Task: estimate the ML-r2SCAN meta-GGA result for CuS deposited on 3C-SiC (100).
Answer: interface energy 0.87 J/m²

Task: estimate the ML-r2SCAN meta-GGA result for Pd3Sn on 4H-SiC(0001).
Answer: interface energy 1.06 J/m²

Q: What does ML-r2SCAN meta-GGA give for NbAu2 on Cd2SeTe(001)?
A: The interface energy is 0.94 J/m².

Q: What does ML-r2SCAN meta-GGA give for Pt₅Ga₃ deposited on 4H-SiC (0001)?
A: The interface energy is 0.83 J/m².